Estimates, from a fitted model

For each compound: ML-estimated Poisson coefficient; ML-estimated Debye temperature [K]; ML-estimated average volume per atom [Å³]; ML-estimated highest optical phonon frequency [cm⁻¹]; ML-estimated melting point [kelvin]
Ho₂BaAl₂Se₇ | 0.26 223 26.4 370 1462
V4GaS3 | 0.24 445 14.66 424 1678
LiTlF₄ | 0.34 272 12.02 479 805
AgF₇NaScZn | 0.34 320 13.37 591 958
Nb₃P₄ | 0.23 488 16.70 439 1887
Mg₂GeH₂O₅ | 0.27 524 10.47 2659 1346
Cu0.7Au0.3 | 0.36 271 13.41 224 1226
Au₆Sn₅ | 0.38 157 21.6 152 706
BrCa(AsO₂)₃ | 0.27 281 16.56 867 912
RbBiF₄ | 0.30 226 17.17 416 904
NaEr₃H₁₀ | 0.22 428 10.04 1518 1194
YNi₂Pd₂C | 0.35 304 13.73 597 1536
ReGe2 | 0.23 423 15.14 267 1643
Ba₉Cl₂O₁₂ | 0.31 250 20.0 638 1597